{"formula": "Sr₂PdPt₄Ge₃", "sg": "P4̄m2, #115", "xc": "ML-r2SCAN meta-GGA", "Fermi-level density of states [per eV per atom]": 0.52}